# Machine-learning estimates for known or invented materials (not simulated directly)

| Compound | Symmetry | Theory | E<sub>f</sub> [eV per atom] |
|---|---|---|---|
| tetragonal Ca<sub>6</sub>CdSi<sub>9</sub>Mo<sub>3</sub> | P4/mmm | ML-r²SCAN+rVV10 | -0.43 |